Estimates from a network trained on simulations for known or invented materials

- NbLi3S4 in I4_1/amd: ML-r²SCAN+rVV10 estimated band gap 1.55 eV